Machine-learning estimates for possibly hypothetical materials

Calculations on BaSn2GePb2Se6 (Pm) with ML-r2SCAN+rVV10 yield an energy offset between the first and second valence bands of 0.32 eV.
Calculations on C7H11TiO4S (P-1) with ML-r2SCAN+rVV10 yield an energy offset between the first and second valence bands of 0.21 eV.
With ML-r2SCAN+rVV10, we obtain for Na2CdSeS (P3m1) an energy offset between the first and second valence bands of 0.00 eV.
Calculations on KTaOBr4 (C2) with ML-r2SCAN+rVV10 yield an energy offset between the first and second valence bands of 0.06 eV.
Calculations on Mg12Pa2PN13 (P4/mcc) with ML-DFT (r2SCAN) yield an energy offset between the first and second valence bands of 0.02 eV.
Calculations on BaAg2Te2 (P-3m1) with ML-r2SCAN+rVV10 yield an energy offset between the first and second valence bands of 0.00 eV.
With ML-DFT (r2SCAN), we obtain for NaLi2V3F18 (P-1) an energy offset between the first and second valence bands of 0.00 eV.
With ML-r2SCAN+rVV10, we obtain for P2H3Cl3 (P2_1/m) an energy offset between the first and second valence bands of 0.00 eV.
With ML-r2SCAN+rVV10, we obtain for Li2K3TlBr6 (C2/m) an energy offset between the first and second valence bands of 0.74 eV.
With ML-r2SCAN+rVV10, we obtain for C10H15N9Mg (P-1) an energy offset between the first and second valence bands of 0.02 eV.
With ML-r2SCAN+rVV10, we obtain for Sn11H21N2O5As (P2_1) an energy offset between the first and second valence bands of 0.01 eV.
With ML-DFT (r2SCAN), we obtain for Bi2Ge4Te5Se2 (P1) an energy offset between the first and second valence bands of 0.32 eV.
Calculations on Bi3ScO6 (R-3) with ML-DFT (r2SCAN) yield an energy offset between the first and second valence bands of 0.02 eV.
With ML-r2SCAN+rVV10, we obtain for Sr3SnSe4 (Pmm2) an energy offset between the first and second valence bands of 1.79 eV.
With ML-DFT (r2SCAN), we obtain for Rb3BiO3 (Pbam) an energy offset between the first and second valence bands of 0.00 eV.
Calculations on FrHfSO2F5 (P6_3/m) with ML-DFT (r2SCAN) yield an energy offset between the first and second valence bands of 0.00 eV.
With ML-r2SCAN+rVV10, we obtain for C14H9F5Rh2O2 (P2_1) an energy offset between the first and second valence bands of 0.00 eV.
Calculations on K3Tl(SO3)2 (Cc) with ML-DFT (r2SCAN) yield an energy offset between the first and second valence bands of 0.33 eV.
Calculations on BeAl4ZnO8 (C2/m) with ML-r2SCAN+rVV10 yield an energy offset between the first and second valence bands of 0.04 eV.
With ML-DFT (r2SCAN), we obtain for ScAgOS (R-3m) an energy offset between the first and second valence bands of 0.00 eV.
With ML-r2SCAN+rVV10, we obtain for NbBr4 (P3121) an energy offset between the first and second valence bands of 0.07 eV.
With ML-DFT (r2SCAN), we obtain for Ta2Pd3O8 (Pm) an energy offset between the first and second valence bands of 0.30 eV.
With ML-DFT (r2SCAN), we obtain for RbTa(PO4)2 (P-1) an energy offset between the first and second valence bands of 0.01 eV.
Calculations on Cs2Pt(BrO3)6 (R-3) with ML-DFT (r2SCAN) yield an energy offset between the first and second valence bands of 0.00 eV.
With ML-DFT (r2SCAN), we obtain for Rb2Na3P3O10 (C2/c) an energy offset between the first and second valence bands of 0.00 eV.
With ML-r2SCAN+rVV10, we obtain for LiZnCl3 (C2/m) an energy offset between the first and second valence bands of 0.01 eV.
With ML-r2SCAN+rVV10, we obtain for NaVOBr4 (C2) an energy offset between the first and second valence bands of 0.09 eV.
Calculations on CaSc2CO6 (R3) with ML-DFT (r2SCAN) yield an energy offset between the first and second valence bands of 0.02 eV.
With ML-DFT (r2SCAN), we obtain for Sr2MgMoO6 (Fm-3m) an energy offset between the first and second valence bands of 0.00 eV.
Calculations on Li2PbSnBr6 (R3) with ML-r2SCAN+rVV10 yield an energy offset between the first and second valence bands of 0.50 eV.
Calculations on Lu5Nb3O15 (Pnc2) with ML-r2SCAN+rVV10 yield an energy offset between the first and second valence bands of 0.00 eV.
With ML-r2SCAN+rVV10, we obtain for Ge11H18N2O2 (P-1) an energy offset between the first and second valence bands of 0.12 eV.